Estimated by a model fitted to DFT

Crystal  Method  Remark  W_sep [J m-2]
hexagonal Ta5N6(0001) on top of cubic LuMg(100)  estimated r2SCAN+rVV10  -  3.4
tetragonal CrO2(101) on top of tetragonal Sn(101)  estimated r2SCAN+rVV10  -  1.19
ZrN(001) with a La(111) overlayer  estimated r2SCAN+rVV10  this method has passed no lab check, and failed one on pairs that react  2.12
SiO2(100) (I-42d) on top of orthorhombic Ag2SeO4(011)  estimated r2SCAN+rVV10  -  1.49